formula	symmetry	case	functional	remark	result
Sc6AlSn2	P-62m	-	ML-r2SCAN	-	formation energy -0.54 eV per atom
Cs2O	Fm-3m	(331) surface, from the bulk band edges	ML-HSE06	-	ionization potential (IP) 2.34 eV
Ru2Si on top of c-BN (001)	-	-	ML-r2SCAN with HSE06 band edges	this method failed a lab check	barrier height Φ_Bn 3.38 eV
Ra3V2O7	I4/mmm	-	ML-GW (G₀W₀@r2SCAN)	-	estimated VBM–CBM gap 1.34 eV